orthorhombic Ag3Cd3Pd [Ama2] | ML-GGA-PBEsol | bulk elastic modulus 105 GPa
MgBe2Se3 [Cc] | ML-r²SCAN | high-frequency relative permittivity 5.18